HfRbNaO3 in #15 by ML-r2SCAN with spin–orbit coupling → conduction spin splitting coefficient α 0.0000 eV Å
PtHgS6 in #2 by ML-r2SCAN with spin–orbit coupling → conduction spin splitting coefficient α 0.0000 eV Å